Values estimated by a neural network for possibly hypothetical materials

When TiFeCrO5 in No. 36 is calculated with ML-r2SCAN+U, the largest local moment is 3.9 Bohr magnetons.
We ran ML-r2SCAN+rVV10 on Bi30GdLaO16S32 in No. 6 and found that its largest local moment is 7 Bohr magnetons.
We ran ML-DFT-r2SCAN on Mg16Co15InGe16 in I-42m and found that its largest local moment is 0.9 Bohr magnetons.
We ran ML-DFT-r2SCAN on Ag2CuLa3 in No. 65 and found that its largest local moment is 0.14 Bohr magnetons.